# Estimates from a network trained on simulations (not first-principles results)

Formula & Theory & Remark & Young's modulus [GPa] \\
\hline
a-ZnO-TeO$_2$-WO$_3$-In$_2$O$_3$ (26 mol% TeO$_2$, 25 mol% WO$_3$ and 4.2 mol% In$_2$O$_3$, balance ZnO) & ML-r²SCAN+rVV10 & a learned potential made the glass & 55 \\
amorphous Ge30As17Te24Se29 & ML-r²SCAN+rVV10 & a learned potential made the glass & 22.0 \\